Estimates, from a fitted model

For each compound: ML-estimated electrical resistivity [μΩ cm]; ML-estimated hardness [gigapascals]; ML-estimated enthalpy of formation ΔH_f [eV/atom]; ML-estimated Debye temperature θ_D [K]; ML-estimated volume per atom [Å³]
Mn3Cu: 60 3.5 -0.02 391 13.3
Ca0.15Sr0.85: 19.8 0.39 -0.01 148 54
Ti7Si2B2: 56 16 -0.69 606 14.0
Rh0.0818Fe0.9412Sb: 244 5.5 -0.12 318 17.6
LiErGe: 96 4.4 -0.76 337 19.6
ZrAuSc: 62 3.7 -0.60 250 21
Nb4GaC3: 70 3.8 -0.66 570 12.7
EuMn12: 161 5.8 -0.05 380 14.1
YbSi2Rh2C: 106 8.0 -0.73 311 14.5
Ga2Pt3Se2: 114 4.2 -0.55 208 18.0
TmP: 55 6.8 -1.74 345 22
CaCd6 (I23, cubic): 19.2 1.7 -0.20 224 23
GeWO2: 56 10 -1.35 385 12.3
Hf9Ce2: 66 2.1 -0.07 192 25
Mo4Nd2Al2.4Tl0.6C3: 84 6.5 -0.38 373 15.9
HoB2Pt2C: 92 9 -0.63 336 12.7